Estimated by a model fitted to DFT

compound	functional	remark	work of interfacial separation [J/m²]
Nb₃Si₂(100) (P4/mbm)/Rb₂PtCl₆(100) (Fm3̄m) interface	surrogate r2SCAN+rVV10	this method failed a lab check: work of separation	1.8
Tb(101̄0) (P6₃/mmc)/BaCl₂(001) (Pnma) interface	surrogate r2SCAN+rVV10	this method failed a lab check: work of separation	0.5